Estimated by a model fitted to DFT

tetragonal Ti$_2$N(110)/orthorhombic V$_3$B$_4$(001); estimated r2SCAN+rVV10; W$_{sep}$: 5.2 J m-2
P21/m TaSe3(001) on R-3c AlF3(11-20); estimated r2SCAN+rVV10 (remark: this method failed a lab check: work of separation); W$_{sep}$: 0.2 J m-2
cubic PdGa(110)/cubic YAg(110); estimated r2SCAN+rVV10; W$_{sep}$: 3.1 J m-2
hexagonal Tb(10$\bar{1}$0)/hexagonal LaZn$_5$(0001); estimated r2SCAN+rVV10; W$_{sep}$: 2.7 J m-2
tetragonal YSi$_2$(001)/cubic CoSi(100); estimated r2SCAN+rVV10; W$_{sep}$: 2.6 J m-2
I4/mmm TaNi2(001) on P6/mmm TaB2(10-11); estimated r2SCAN+rVV10; W$_{sep}$: 4.1 J m-2
cubic KCl(110)/rhombohedral KYS$_2$(10$\bar{1}$4); estimated r2SCAN+rVV10; W$_{sep}$: 0.4 J m-2
Fd-3m ZrMo2(110) on Fm-3m ZrB12(110); estimated r2SCAN+rVV10; W$_{sep}$: 6.2 J m-2
monoclinic Ni$_3$Sn$_4$(100)/cubic Mo(110); estimated r2SCAN+rVV10; W$_{sep}$: 3.5 J m-2
Cmcm CrB(010) on Fm-3m GeTe(100); estimated r2SCAN+rVV10 (remark: this method failed a lab check: work of separation); W$_{sep}$: 2.9 J m-2
P-3m1 Ag2F(01-11) on Fm-3m Ir(111); estimated r2SCAN+rVV10; W$_{sep}$: 2.2 J m-2
Pbcn AlTaO4(010) on P63mc BeO(11-20); estimated r2SCAN+rVV10; W$_{sep}$: 2.2 J m-2